# A fitted model's guesses for possibly hypothetical materials

crystal & theory & remark & work of separation W_sep [J m⁻²] \\
\hline
cubic NbO(100)/tetragonal FePd(001) & ML-r2SCAN+rVV10 & this method failed a lab check & 4.3 \\
InSe(0001) [P63/mmc]/Ruddlesden-Popper Ba2ZrS4(001) & ML-r2SCAN+rVV10 & this method failed a lab check & 0.3 \\
C2/m Sc2Si2O7(110) on Pnma Sb2S3(100) & ML-r2SCAN+rVV10 & this method failed a lab check & 0.3 \\
hexagonal Dy(10-10)/rhombohedral InGaZnO4(11-20) & ML-r2SCAN+rVV10 & this method failed a lab check & 3.9 \\
trigonal Ta2C(0001)/hexagonal AlN(11-20) & ML-r2SCAN+rVV10 & this method failed a lab check & 2.9 \\
orthorhombic SrSnO3(001)/InSe(0001) [P-6m2] & ML-r2SCAN+rVV10 & this method failed a lab check & 0.3 \\
Pnma Co2Si(001) on Fm-3m KF(100) & ML-r2SCAN+rVV10 & this method failed a lab check & 0.4 \\
P-6m2 NbN(10-10) on P213 FeSi(100) & ML-r2SCAN+rVV10 & this method failed a lab check & 2.8 \\